Learned estimates of DFT results for possibly hypothetical materials (not calculations):

copper zirconium oxide (CuZrO$_3$) (space group No. 14), (120) surface plane, from the bulk band edges by ML-r²SCAN → electron affinity (EA) 4.6 eV
Bi$_2$Cl$_2$F$_9$Rb$_2$Y(100) surface (space group No. 5), from the bulk band edges by ML-HSE → electron affinity (EA) 1.9 eV
S$_6$Sb$_2$Si(100) surface (space group No. 15), from the bulk band edges by ML-r2SCAN+rVV10 → electron affinity (EA) 4.1 eV
BCsH$_4$(001) surface (space group No. 137), from the bulk band edges by ML-HSE → electron affinity (EA) -0.1 eV
KPO3 (space group Amm2), (100) surface, from the bulk band edges by ML-HSE → electron affinity (EA) 0.1 eV
CuHg2AsS4 (space group I-4), (102) surface, from the bulk band edges by ML-HSE → electron affinity (EA) 4.9 eV
Ca4SnSe5 (space group I4), (110) surface, from the bulk band edges by ML-HSE → electron affinity (EA) 2.7 eV
calcium mercury telluride (CaHg$_2$Te$_3$) (space group No. 9), (33$\bar{1}$) surface plane, from the bulk band edges by ML-r2SCAN+rVV10 → electron affinity (EA) 4.5 eV
ordered In$_{0.5}$Ga$_{0.5}$P(112) surface (space group No. 115), from the bulk band edges by ML-HSE → electron affinity (EA) 3.8 eV
radium uranium oxide (RaUO$_4$) (space group No. 57), (001) surface plane, from the bulk band edges by ML-r²SCAN → electron affinity (EA) 2.0 eV
lutetium titanium oxide (Lu$_2$Ti$_2$O$_7$) (space group No. 4), (100) surface plane, from the bulk band edges by ML-HSE → electron affinity (EA) 3.0 eV
copper ytterbium aluminum sulfide (Cu$_2$YbAlS$_4$) (space group No. 82), (110) surface plane, from the bulk band edges by ML-HSE → electron affinity (EA) 4.7 eV